Estimates, from a fitted model

# ML-estimated heat of formation [eV/atom]; ML-estimated thermal conductivity [W/(m K)]; ML-estimated atomic volume [Å³]
Pm-3m HfAl0.9Zn2.1 | -0.40, 46.3, 16.41
Mn4Se | -0.26, 5.4, 14.85
Sc2Si3PtO10 | -3.0, 5.4, 11.86
CaPbO3 | -2.0, 2.77, 13.69
ZrSe | -1.5, 6.3, 19.92
I4Se | 0.03, 0.62, 40.2
La2Sc2Te3Br2O11 | -2.5, 1.41, 17.00
Au3SbSe4 | -0.05, 0.81, 24.8